Within ML-r²SCAN, Sr(ClO3)2 [Fdd2] is found to have a clamped-ion dielectric permittivity ε(∞) of 2.5. KBiSbSe4 [Pc] was studied in ML-HSE, where its clamped-ion dielectric permittivity ε(∞) equals 9.